Task: estimate the ML-HSE06 result for ScTiSe3 (scandium titanium selenide) (No. 62).
Answer: predicted VBM–CBM gap 1.13 eV

Task: estimate the ML-r2SCAN on a learned potential's paths result for P migration by the interstitial mechanism in ThP2 (P6222) (path: the easiest).
Answer: E_mig 0.68 eV